Estimates, from a fitted model

# ML-estimated forbidden gap [eV]; ML-estimated Young's modulus [GPa]
RbLaSiS4, 3.91 36
YAgS2, 2.59 60
CaCoSO, 1.68 90
Sr3AsN, 1.21 90
CsPb2Br2.47Cl2.53, 4.03 21
Cs5Na2Tb2GeBr15, 3.84 22
H0.1Li0.9ZnN, 2.04 200
NiC2(SO)2, 2.47 43
Zn0.96Hg0.04Se, 2.33 73
NiAlCr4Te8, 0.18 63
AgHg3PS6, 2.07 41
SrLaAl0.25Ga0.75O4, 5.15 160
BaAs2NiO7, 3.60 90
Cu1.91Ni0.09O, 2.37 29
KSmGeS4, 3.10 37
CdSi2S6, 3.18 38